## In5TePbI4Cl (P-1)
ML-r²SCAN+rVV10 results
electron DOS effective mass: 0.7 m₀

## Sc3Al3Ga2N8 (Fddd)
ML-DFT (r2SCAN) results
electron DOS effective mass: 1.0 m₀

## GdBi7Si6O24 (P1)
ML-DFT (r2SCAN) results
electron DOS effective mass: 2.0 m₀

## Y4Zr3O12 (P-1)
ML-DFT (r2SCAN) results
electron DOS effective mass: 3 m₀

## Ti2Nb2CuSb2O13 (P-1)
ML-r²SCAN+U results
electron DOS effective mass: 7 m₀

## CdNiTiO4 (P4122)
ML-r²SCAN+U results
electron DOS effective mass: 1.1 m₀

## Na8TiP4 (Fd-3m)
ML-DFT (r2SCAN) results
electron DOS effective mass: 7 m₀

## C8H10Ca2N4O10S (P-1)
ML-r²SCAN+rVV10 results
electron DOS effective mass: 9 m₀